K2 O5 Rb2 Te1 [P42/mnm] is associated with an ML-estimated lattice constant a of 6.62 Å.
As5 Ga2 O16 Rb1 is associated with an ML-estimated band gap of 4.28 eV.